{"formula": "AlAs0.125Sb0.875/AlSb on GaAs0.125Sb0.875(001)", "xc": "ML-HSE06+SOC", "remark": "this method failed a lab check", "valence-band edge of AlAs₀.₁₂₅Sb₀.₈₇₅ above that of AlSb [eV]": -0.10}
{"formula": "Fd-3m Ca2Ta2O7(100) on Pnma Ca2Si(001)", "xc": "ML-r²SCAN+rVV10 with HSE06 band edges", "valence-band edge of Ca₂Ta₂O₇ above that of Ca₂Si [eV]": -3.12}
{"formula": "Br₂La₂Se", "sg": "No. 82", "xc": "ML-r²SCAN+rVV10", "shear modulus μ [GPa]": 20.2}
{"formula": "a-Si₀.₉In₀.₁O₁.₅₅ gate dielectric on 1L-WS₂", "xc": "ML-r²SCAN with hybrid band edges", "remark": "a learned potential made the glass; this method failed a lab check", "conduction-band edge of Si₀.₉In₀.₁O₁.₅₅ above that of WS₂ [eV]": 1.81}